Estimated by a model fitted to DFT

ML-estimated r2SCAN+rVV10 predicts that Fm-3m RbBr(110) covered by Fm-3m Ir(111) (remark: this method failed a lab check: work of separation) has a work of separation (WoS) of 0.61 J/m².